Neural-network predictions

triclinic C17H12MnNO4 (#2) | ML-r2SCAN+rVV10 | Young's modulus: 14.9 GPa
tetragonal Mo3Pd25In4 (#99) | ML-r2SCAN | Young's modulus: 179 GPa
ZnGa4Y5 (Pmmm) | ML-r2SCAN | interband ε2 at 0.75 eV: 19.1
tetragonal Sr6ZnGa (#139) | ML-r2SCAN | lowest plasmon excitation energy: 8.3 eV